Approximate values: calculated results with some random noise added.

Next is the vacancy–C complex (V_Si–C_Si) in low quartz (SiO2) (remark: C_Si–v_Si(0) may not be converged; C_Si–v_Si can rearrange into a lower defect), where approximate HSE06 puts the pair binding energy for (C_Si–V_Si)^{0} formed from C_Si^{0} + V_Si^{0} (energy cost of separating the pair) at 0.64 eV.
Checked the approximate PBE0 pair binding energy for (Sn_Hf–H_i)^{+1} formed from Sn_Hf^{0} + H_i^{+1} (energy cost of separating the pair) for the H–Sn complex (H_i–Sn_Hf) in baddeleyite-type HfO2 and got -0.29 eV.
For the pair binding energy for EF at the VBM (energy cost of separating the pair) of the Ti–F complex (Ti_Al–F_O) in sapphire (Al2O3), approximate HSE06 yields -0.8 eV.
Note on the H–vacancy complex (H_i–V_O) in B4 ZnO (remark: the atom fills the vacancy): pair binding energy for (V_O–H_i)^{+1} formed from V_O^{0} + H_i^{+1} (energy cost of separating the pair) with approximate r2SCAN is 1.37 eV.
Density functional theory with approximate r2SCAN puts the pair binding energy for (V_O–V_O)^{+2} formed from V_O^{+1} + V_O^{+1} (energy cost of separating the pair) for an oxygen divacancy (V_O–V_O) in rock salt MgO at -0.5 eV.
Within approximate r2SCAN, the pair binding energy for (La_Hf–Ta_Hf)^{-1} formed from La_Hf^{-1} + Ta_Hf^{0} (energy cost of separating the pair) for the Ta–La complex (Ta_Hf–La_Hf) in ferroelectric orthorhombic HfO2 comes to 0.28 eV.
In the approximate r2SCAN description of P on Si's site next to P on Si's site in ZrSiO4 (I41/amd) (remark: some electrons of P_Si–P_Si(-4) may be the host's own; P_Si–P_Si(-4) may not be converged; some electrons of P_Si(-3) may be the host's own), the pair binding energy for (P_Si–P_Si)^{-4} formed from P_Si^{-3} + P_Si^{-1} (energy cost of separating the pair) is 0.18 eV.
Within the approximate HSE06 approximation, the pair binding energy for EF at the VBM (energy cost of separating the pair) for the Si–C complex (Si_B–C_As) in cubic BAs takes the value 1.4 eV.
As for the Y–Ga complex (Y_Hf–Ga_Hf) in monoclinic HfZrO4 (Pc, no. 7, an ordered alloy) (remark: the host may rearrange around Ga_Hf–Y_Hf(+1); the host may rearrange around Ga_Hf(+1)), the pair binding energy for (Ga_Hf–Y_Hf)^{+1} formed from Ga_Hf^{+1} + Y_Hf^{0} (energy cost of separating the pair) with approximate HSE06 comes out at about 0.88 eV.
According to approximate PBE0, the pair binding energy for (C_O–Ta_Zr)^{+7} formed from C_O^{+6} + Ta_Zr^{+1} (energy cost of separating the pair) for the Ta–C complex (Ta_Zr–C_O) in m-ZrO2 (remark: the host may rearrange around C_O–Ta_Zr(+7); C_O–Ta_Zr(+7) may not be converged; C_O(+6) may not be converged) equals about -1.1 eV.
The approximate PBE0 pair binding energy for (B_Al–Si_Al)^{+2} formed from B_Al^{+1} + Si_Al^{+1} (energy cost of separating the pair) for the Si–B complex (Si_Al–B_Al) in 2H-AlN is about -0.37 eV.
Evaluating the pair binding energy for (N_O–Na_Mg)^{-2} formed from N_O^{-1} + Na_Mg^{-1} (energy cost of separating the pair) for the Na–N complex (Na_Mg–N_O) in rock salt MgO with approximate PBE0 gives about -0.84 eV.
For the vacancy–Ag complex (V_Cd–Ag_Cd) in zinc blende CdTe (F-43m, no. 216) (remark: Ag_Cd–v_Cd can rearrange into a lower defect), we find the approximate HSE06 pair binding energy for (Ag_Cd–V_Cd)^{-1} formed from Ag_Cd^{-1} + V_Cd^{0} (energy cost of separating the pair) to be 0.12 eV.
At the approximate PBE0 level, the pair binding energy for (Mg_Ga–V_Ga)^{-1} formed from Mg_Ga^{-1} + V_Ga^{0} (energy cost of separating the pair) for the vacancy–Mg complex (V_Ga–Mg_Ga) in beta-Ga2O3 (C2/m, no. 12) (remark: Mg_Ga–v_Ga(-1) has rearranged away from the named sites; Mg_Ga–v_Ga can rearrange into a lower defect; v_Ga can rearrange into a lower defect) is about -0.17 eV.
The entry for the F–Mg complex (F_i–Mg_Si) in α-quartz SiO2 (P3221, no. 154) (remark: Mg_Si–F_i(-3) may not be converged; Mg_Si–F_i can rearrange into a lower defect; F_i can rearrange into a lower defect) records the approximate PBE0 pair binding energy for (Mg_Si–F_i)^{-3} formed from Mg_Si^{-2} + F_i^{-1} (energy cost of separating the pair) as about -1.30 eV.
Approximate PBE0 puts the pair binding energy for (Si_Hf–H_i)^{+2} formed from Si_Hf^{+1} + H_i^{+1} (energy cost of separating the pair) for Si on Hf's site next to interstitial H in HfSiO4 (I41/amd) at 1.2 eV.
